Surrogate-model predictions

HfO2 [P21/c], N migration by the interstitial mechanism, monoclinic, charge +3; ML-predicted DFT-HSE06; migration barrier: 1.58 eV
SiC [P63mc], diffusion of interstitial Cu, 4H, q=0; estimated DFT-r2SCAN; migration barrier: 1.21 eV